Estimated by a model fitted to DFT

alpha-Al2O3 (space group R-3c), B on Al's site next to C on Al's site by ML-estimated HSE06 => pairing energy for $\mathrm{B_{Al}}$ (q = -1) + $\mathrm{C_{Al}}$ (q = -3) -> ($\mathrm{B_{Al}}$–$\mathrm{C_{Al}}$) (q = -4) (energy cost of separating the pair) 2.17 eV
cubic diamond (carbon), Ba-Mg pair ($\mathrm{Ba_{C}}$–$\mathrm{Mg_{C}}$) by estimated HSE06 => pairing energy for Fermi energy at the conduction band edge (energy cost of separating the pair) 1.11 eV